# ML estimates for real and hypothetical materials

Zn4Cd2S3O3 (P-1), N on O's site, in the growth that favours it most; ML-r2SCAN+rVV10 with HSE06 band edges (remark: further charges may be stable); E_form (E_F at midgap): 2.71 eV
LaZnAsO (P4/nmm, no. 129), Li_Zn, in the growth that favours it most; ML-r2SCAN with HSE06 band edges (remark: further charges may be stable); E_form (E_F at midgap): -0.53 eV
Ag4TeS4 (P-3m1), S vacancy, in the growth that favours it most; ML-r2SCAN+rVV10 with HSE06 band edges (remark: further charges may be stable); E_form (E_F at midgap): 0.73 eV
TiS3 (P21/m), Cl on S's site, in the growth that favours it most; ML-r2SCAN+rVV10 with HSE06 band edges (remark: further charges may be stable); E_form (E_F at midgap): 0.75 eV
AgCuS (Pnma, no. 62), N_S, in the growth that favours it most; ML-r2SCAN with HSE06 band edges (remark: further charges may be stable); E_form (E_F at midgap): 3.20 eV
Li7PSe6 (P2_13, no. 198), Br_Se, in the growth that favours it most; ML-r2SCAN with HSE06 band edges (remark: further charges may be stable); E_form (E_F at midgap): 1.09 eV
GaTeI (Pnma, no. 62), N_Te; an ML model of the study of a defect (r2SCAN+rVV10, against HSE06's band edges, with one trapped carrier's self-interaction removed) (remark: further charges may be stable); ΔE_f of the defect at midgap under optimal growth conditions for its formation: 1.90 eV
Mg4SrS5 (I-4m2), Mg vacancy, in the growth that favours it most; ML-r2SCAN with HSE06 band edges (remark: further charges may be stable); E_form (E_F at midgap): 1.10 eV
Ge3Se3SO2 (I4_122, no. 98), Sb_Ge, in the growth that favours it most; ML-r2SCAN+rVV10 with HSE06 band edges (remark: further charges may be stable); E_form (E_F at midgap): 1.35 eV
CdSe (Fm-3m), Rh on Cd's site, in the growth that favours it most; ML-r2SCAN with HSE06 band edges (remark: further charges may be stable); E_form (E_F at midgap): 0.20 eV
InPO4 (Cmcm, no. 63), N_O, in the growth that favours it most; ML-r2SCAN with HSE06 band edges (remark: further charges may be stable); E_form (E_F at midgap): 2.45 eV
orthoenstatite-type MgGeO3, Li_Mg, in the growth that favours it most; ML-r2SCAN with HSE06 band edges (remark: further charges may be stable); E_form (E_F at midgap): 0.87 eV
Sn3SiO5 (P2_1, no. 4), V_Sn, in the growth that favours it most; ML-r2SCAN with HSE06 band edges (remark: further charges may be stable); E_form (E_F at midgap): 0.51 eV
ordered GeSe0.75S0.25 (Pmn2_1, no. 31), Sb_S; an ML model of the study of a defect (r2SCAN, against HSE06's band edges) (remark: further charges may be stable); ΔE_f of the defect at midgap under optimal growth conditions for its formation: 0.50 eV
Zn2TeSe (Cm), interstitial H, in the growth that favours it most; ML-r2SCAN+rVV10 with HSE06 band edges (remark: further charges may be stable); E_form (E_F at midgap): 2.13 eV
Se48S7 (C2), interstitial Ag; an ML model of the study of a defect (r2SCAN+rVV10, against HSE06's band edges) (remark: further charges may be stable); ΔE_f of the defect at midgap under optimal growth conditions for its formation: 0.76 eV
PbPtBr6 (C2/c), Ni on Pt's site; an ML model of the study of a defect (r2SCAN+rVV10, against HSE06's band edges) (remark: further charges may be stable); ΔE_f of the defect at midgap under optimal growth conditions for its formation: 1.13 eV
TeSeO4 (P2_1, no. 4), O_i, in the growth that favours it most; ML-r2SCAN with HSE06 band edges (remark: further charges may be stable); E_form (E_F at midgap): 1.34 eV
CaTe3O8 (C2/c, no. 15), N_O, in the growth that favours it most; ML-r2SCAN with HSE06 band edges (remark: further charges may be stable); E_form (E_F at midgap): 3.78 eV
MgZrN2 (R-3m, no. 166), Cl_i, in the growth that favours it most; ML-r2SCAN with HSE06 band edges (remark: further charges may be stable); E_form (E_F at midgap): 6.97 eV
CdZnGe2P4 (I-4, no. 82), Mo_P, in the growth that favours it most; ML-r2SCAN with HSE06 band edges (remark: further charges may be stable); E_form (E_F at midgap): 3.48 eV
ordered CdTe0.5Se0.5 (Cm, no. 8), Se_i, in the growth that favours it most; ML-r2SCAN+rVV10 with HSE06 band edges (remark: further charges may be stable); E_form (E_F at midgap): 1.72 eV
AuInMoS4 (Pc, no. 7), O_S, in the growth that favours it most; ML-r2SCAN+rVV10 with HSE06 band edges (remark: further charges may be stable); E_form (E_F at midgap): 0.76 eV
PbF2 (Pbcn, no. 60), V_F, in the growth that favours it most; ML-r2SCAN with HSE06 band edges (remark: further charges may be stable); E_form (E_F at midgap): 0.03 eV